Q: What does ML-r2SCAN+D4 give for Al16SiGe3Se12 [C2/c]?
A: The bulk modulus is 39.6 GPa.

Task: estimate the ML-r²SCAN result for trigonal strontium scandium nitride Sr2ScN2 [P-3m1, No. 164].
Answer: bulk modulus 48.9 GPa

Task: estimate the ML-r²SCAN result for La4TlCd3FeNi5 [P1].
Answer: bulk modulus 72 GPa

Task: estimate the ML-r²SCAN result for rhombohedral Mg-Au-Ga compound Mg4Au2Ga [R-3m, No. 166].
Answer: bulk modulus 67 GPa

Q: What does ML-r²SCAN give for Ni6ZrPt5 [P4/mmm]?
A: The bulk modulus is 222 GPa.

Q: What does ML-r2SCAN+U give for Mn3Ti2TcO9 [P3c1]?
A: The bulk modulus is 193 GPa.

Task: estimate the ML-r²SCAN result for tetragonal Ca-Sc-Pt compound CaSc2Pt4 [I4/mmm, No. 139].
Answer: bulk modulus 126 GPa

Task: estimate the ML-r²SCAN result for triclinic magnesium iron sulfide Mg4FeS5 [P-1, No. 2].
Answer: bulk modulus 79 GPa

Task: estimate the ML-r²SCAN result for tetragonal lanthanum magnesium oxide La2MgO2 [I4/mmm, No. 139].
Answer: bulk modulus 59 GPa

Task: estimate the ML-r2SCAN+U result for WMoO4 [P21/c].
Answer: bulk modulus 239 GPa

Q: What does ML-r²SCAN give for Mg2Nb2O7 [Pna21]?
A: The bulk modulus is 138 GPa.

Task: estimate the ML-r2SCAN+rVV10 result for orthorhombic Ca-Rh-Bi compound Ca3Rh2Bi3 [Cmcm, No. 63].
Answer: bulk modulus 65 GPa

Task: estimate the ML-GGA-PBEsol result for rhombohedral Ta14Mn3Si2Mo11 [R3m, No. 160].
Answer: bulk modulus 243 GPa

Q: What does ML-r²SCAN give for tetragonal Zn4KAs2N [P4/mmm, No. 123]?
A: The bulk modulus is 54 GPa.

Q: What does ML-r²SCAN give for WPdPt2 [P4/mmm]?
A: The bulk modulus is 272 GPa.

Q: What does ML-r²SCAN give for monoclinic Y-Hf compound Y2Hf5 [C2/m, No. 12]?
A: The bulk modulus is 75 GPa.